Estimates, from a fitted model

# ML-estimated fundamental band gap [eV]; ML-estimated thermal conductivity [W/(m K)]
Cl3Eu3O6Te, 2.6, 2.5
BaGa2S6Sn, 2.9, 0.9
Tl0.81In0.8Sn0.19Se2, 1.7, 0.42
KSmTe4, 0.9, 1.0
Nd0.01In0.99Sb2S4Cl, 1.8, 0.9
AgHg2P0.95I0.05O4 (Pbam), 2.7, 1.0
Ba0.2Sr0.8Cu2GeSe4, 1.9, 0.70
K2In3AgS6, 2.3, 1.1
Cu0.8742Au0.0178Ga5.503Te7.605, 1.2, 2.3
EuGeS2O8, 3.4, 3.0
Mn0.8Cd0.2S, 2.7, 2.8
As2LiO13S2Yb, 4.0, 3.3
ZnP0.1As1.9, 1.1, 3.0
CuGa2S4 (Fd-3m), 1.2, 2.2
Gd0.97Eu0.03H3O3, 5.7, 3.0
CoEuO3 (Pnma), 1.3, 5.7
CsMg4P3, 2.0, 2.9
CaSb (Pbca), 0.50, 1.9
K0.99Tl0.01LaSe2, 3.1, 2.2
Bi2Se0.98S0.629Ti0.111Te1.22, 0.38, 0.53
Al1.22Cu0.78S1.9, 2.8, 2.5
CdSe0.96S0.04F0.06, 1.8, 2.7
Hg2Nb2O12TiW, 3.2, 1.3
YCu0.25Pd0.75OSe, 1.0, 2.3